{"compound": "Ca2Ir5P2", "space_group": "P4/mmm", "method": "ML-r2SCAN", "shear modulus [GPa]": 89}
{"compound": "orthorhombic Sr4Rh3Ag", "space_group": "No. 25", "method": "ML-r2SCAN", "shear modulus [GPa]": 19.6}
{"compound": "monoclinic SrAu2Pd3", "space_group": "No. 12", "method": "ML-r2SCAN", "shear modulus [GPa]": 37.7}
{"compound": "CaY2Cr2S4", "space_group": "P-3m1", "method": "ML-r2SCAN", "shear modulus [GPa]": 42.2}
{"compound": "rhombohedral CaGeF6", "space_group": "No. 148", "method": "ML-r²SCAN+rVV10", "shear modulus [GPa]": 19.2}
{"compound": "tetragonal Hf9InGe4", "space_group": "No. 140", "method": "ML-r2SCAN", "shear modulus [GPa]": 75}
{"compound": "orthorhombic RbBaFeO3", "space_group": "No. 64", "method": "ML-r²SCAN+U", "shear modulus [GPa]": 21.9}
{"compound": "orthorhombic Cs2PrF5", "space_group": "No. 62", "method": "ML-r²SCAN+rVV10", "shear modulus [GPa]": 16.8}
{"compound": "trigonal NiTcAsO7", "space_group": "No. 147", "method": "ML-r²SCAN+U", "shear modulus [GPa]": 41.0}
{"compound": "tetragonal BaPd2Si2", "space_group": "No. 123", "method": "ML-r2SCAN", "shear modulus [GPa]": 32.4}
{"compound": "monoclinic TlMg4In7S16", "space_group": "No. 10", "method": "ML-r2SCAN", "shear modulus [GPa]": 30.1}
{"compound": "cubic ZrNb3", "space_group": "No. 225", "method": "ML-r2SCAN", "shear modulus [GPa]": 21.4}